Values estimated by a neural network for possibly hypothetical materials:

BaAgGa (No. 12) by ML-r²SCAN -> bulk elastic modulus 33.8 GPa
Sr2GeO4 (No. 14) by ML-HSE06 -> electronic dielectric constant 3.11
AgCoSe2(012) surface (No. 11) by ML-r²SCAN -> electron work function 5.22 eV
Ca3Co/a-HfO2 interface, interfacial oxygen 4.5 nm⁻² by ML-r²SCAN (remark: a learned potential made the glass; this method failed a lab check) -> Φm,eff 3.31 eV
Lu3Si5 contact to GaN (0001) by ML-r2SCAN with HSE06 band edges (remark: this method failed a lab check) -> electron Schottky barrier 0.67 eV
PdCoO2 contact to diamond (111) by ML-r2SCAN with HSE06 band edges (remark: this method failed a lab check) -> electron Schottky barrier 3.70 eV
MoS2 (0001) (P63/mmc) on a CuGaS2 (101) (I-42d) substrate by ML-r2SCAN+rVV10 (remark: this method failed a lab check) -> ideal work of separation 0.25 J m-2
FePd9Al2 (No. 123) by ML-r²SCAN -> plasma energy ħω_p 3.97 eV
a-Ge16Sb4Se80 by ML-HSE06 (remark: a learned potential made the glass) -> estimated band gap (tail states excluded) 2.23 eV
Ag3Sn2B3Sb6 (I-43m), interstitial Cl by an ML model of the study of a defect (r2SCAN, against HSE06's band edges) (remark: further charges may be stable) -> formation energy of the defect with the Fermi level at mid-gap, under growth conditions that favour it 2.00 eV
a-As21Sb34S45 by ML-r2SCAN with HSE06's shift (remark: a learned potential made the glass; this method failed a lab check) -> estimated optical band gap Eg from the Tauc plot 1.36 eV
ordered Zr0.5Ti0.5Te2(001) surface (No. 8) by ML-r2SCAN+rVV10 -> electron work function 5.07 eV
Mn5Nb3 (Im-3m) by ML-r²SCAN -> enthalpy of formation 0.02 eV/atom
F-43m CdTe(110) on Pca21 Bi2MoO6(100) by ML-r2SCAN+rVV10 with HSE06 band edges -> ΔEv (film relative to the substrate) 2.24 eV
BeTe3WO12 (No. 15) by ML-r²SCAN (remark: without LO-TO splitting) -> ω_max(Γ) 954 1/cm
Zr3Rh (No. 166) by ML-LAK -> estimated energy gap 0.00 eV